| formula | space group | system | functional | remark | result |
|---|---|---|---|---|---|
| Tl(0001) on YTaO4(010) (M′-fergusonite structure) | - | - | ML-r2SCAN+rVV10 | - | interfacial distance 2.76 Å |
| NaGa4P4 | No. 164 | - | ML-r²SCAN | - | atomisation energy per atom 3.34 eV per atom |
| Ti3Ni9Te8S4 | P2/m | - | ML-r2SCAN+rVV10 | - | μ_0M_s 0.019 T |
| HfMg9Zn8Pt6 | No. 11 | - | ML-r²SCAN | - | ρ0λ along the best axis 13.4 ×10⁻¹⁶ Ω m² |
| MgHfSi2O7 | No. 74 | - | ML-r²SCAN | - | atomisation energy per atom 6.60 eV per atom |
| MgCo4O7 | Cmcm | - | ML-r²SCAN | - | ΔE(VB1–VB2) 0.004 eV |
| Sr2AgIn8 | No. 123 | - | ML-r²SCAN | - | ρ0λ along the best axis 13.7 ×10⁻¹⁶ Ω m² |
| TaCr2 | No. 139 | - | ML-r²SCAN | - | imaginary part of the dielectric function at 633 nm 34.4 |
| Ca12H4Hf3O16 | P-1 | - | ML-r²SCAN | - | total magnetic moment per atom 0.000 μB/atom |
| Ba5Ru2Ga | No. 140 | - | ML-r²SCAN | - | spin polarization P at the Fermi energy -6 % |
| BiMgS2Br | C2/m | - | ML-r²SCAN | - | phonon contribution to the Helmholtz free energy (T = 600 K) -168 meV/atom |
| Ti8NiSn2 | No. 156 | - | ML-r²SCAN | - | position of the reflectivity dip 519 nm |
| BiXeF7 | No. 14 | - | ML-r2SCAN+rVV10 | - | atomisation energy per atom 2.59 eV per atom |
| Sr2Ru7B8 | P42/m | - | ML-r²SCAN | - | TD 553 K |
| Ba4Rh2MoO10 | No. 14 | - | ML-r2SCAN shifted to the HSE06 gap | - | index of refraction for c-polarized light (589 nm) 2.72 |
| CaCrGe2O6 | No. 15 | evaluated at temperature T = 300 K | ML-r2SCAN+U | - | phonon frequency below which 90% of the heat is carried 208 cm-1 |
| Ti4V3Mn5 | Amm2 | - | ML-r²SCAN | - | transport spin polarization 9 % |
| Sr3GaN3 | No. 63 | - | ML-r2SCAN with spin–orbit coupling | - | valence-band spin splitting 0.00 meV |
| MnCoNb2N4 | No. 63 | - | ML-r²SCAN | - | volumetric mass density 7.13 g cm⁻³ |
| non-crystalline In11Ge16Se28S45 (at.%) | - | - | ML-r2SCAN+rVV10 | a learned potential made the glass | average coordination number 2.7 |
| LiBiO2 | C2/m | at 300 K | ML-r²SCAN | - | lattice thermal diffusivity 1.21 mm²/s |
| MgWP2O7 | No. 2 | - | ML-r2SCAN+U | - | band-gap shift per unit pressure 17 meV/GPa |
| NiV3(TaO4)4 | No. 6 | - | ML-r2SCAN+U | - | band-gap shift per unit pressure -9 meV/GPa |
| AuZnAs | No. 5 | - | ML-r²SCAN | - | phonon contribution to the Helmholtz free energy (T = 200 K) -12.1 meV/atom |